| crystal | functional | mass density ρm [g/cm^3] |
|---|---|---|
| amorphous La69Si16Al15 oxide | an ML model of a learned potential | 5.32 |